Compound & Symmetry & Functional & Remark & Result \\
\hline
RbW2O6F & C2 & ML-hybrid DFT (HSE06) & - & estimated VBM–CBM gap 4.09 eV \\
amorphous Dy0.8Si0.2O1.6 on 4H-SiC & - & ML-r²SCAN with hybrid band edges & a learned potential made the glass; this method failed a lab check; 4f levels left out & ΔE$_{c}$ (barrier for electrons) 0.64 eV \\